Estimated by a model fitted to DFT

formula; space group; system; functional; complex binding energy for N_O^{1-} + Sn_Hf^{2-} → (N_O–Sn_Hf)^{3-} (> 0 is attractive) [eV]
monoclinic HfO2; P21/c; nearest-neighbor N_O–Sn_Hf pair; estimated HSE06; -0.6